Machine-learning estimates, not calculations

Formula  Functional  Remark  Work of separation [J/m²]
Cmcm SnSe(010) on P-3m1 Ba5Nb4O15(0001)  ML-predicted r2SCAN+rVV10  -  0.44
WC-type MoP(0001)/hexagonal NdGa2(10-11) interface  ML-predicted r2SCAN+rVV10  -  3.55
cubic Ge(110)/monoclinic LaTaO4(001) interface  ML-predicted r2SCAN+rVV10  -  0.73
hcp Os(0001)/monoclinic PbTi3O7(001) interface  ML-predicted r2SCAN+rVV10  this method failed a lab check: work of separation  1.67
PbFCl-type NdSF(001)/tetragonal Cu2ZnSnSe4(001) interface  ML-predicted r2SCAN+rVV10  -  0.87
TiN(001) on NaTaO3(120) (orthorhombic perovskite structure)  ML-predicted r2SCAN+rVV10  this method failed a lab check: a work of adhesion's change between two substrates  0.86
monoclinic Te2O5(001)/antifluorite Na2Te(110) interface  ML-predicted r2SCAN+rVV10  -  0.78
Pbcn FeAl3Si2(110) on R3m KNO3(11-20)  ML-predicted r2SCAN+rVV10  this method failed a lab check: work of separation  0.73
hexagonal Re(0001)/rhombohedral InSe(0001) interface  ML-predicted r2SCAN+rVV10  this method failed a lab check: work of separation  1.01
fcc Rh(100)/cubic YB12(100) interface  ML-predicted r2SCAN+rVV10  -  5.85
monoclinic TiS3(10-1)/rhombohedral CuInO2(11-20) interface  ML-predicted r2SCAN+rVV10  -  0.66
rock-salt NdTe(100)/hexagonal BeO(10-10) interface  ML-predicted r2SCAN+rVV10  this method failed a lab check: work of separation  0.86
tetragonal Fe2B(101)/hexagonal NbN(10-11) interface  ML-predicted r2SCAN+rVV10  -  3.94
cubic TiRu(100)/MAX-phase Ti2AlN(0001) interface  ML-predicted r2SCAN+rVV10  -  5.35
cubic ScSb(100)/rock-salt LuN(100) interface  ML-predicted r2SCAN+rVV10  this method failed a lab check: work of separation  0.9
fcc Pt(100)/orthorhombic NbB(111) interface  ML-predicted r2SCAN+rVV10  -  5.67